Neural-network predictions for materials that may not exist (not simulated directly)

YN(100) (Fm-3m) on top of InBr(010) (Cmcm) by ML-r²SCAN+rVV10 with HSE06 band edges => valence-band offset (YN minus InBr) -0.26 eV
AgCuS(010) (Cmcm) on top of Ag2ZnSnS4(001) (I-42m) by ML-r²SCAN+rVV10 with HSE06 band edges => valence-band offset (AgCuS minus Ag2ZnSnS4) -0.30 eV
Cu2ZnGeSe4(101) (I-42m) on top of TiO2(100) (P42/mnm) by ML-r²SCAN+rVV10 with HSE06 band edges => valence-band offset (Cu2ZnGeSe4 minus TiO2) 2.55 eV
P63mc ZnO(10-10) on C2/c Ta2O5(100) by ML-r²SCAN+rVV10 with HSE06 band edges => valence-band offset (ZnO minus Ta2O5) 0.92 eV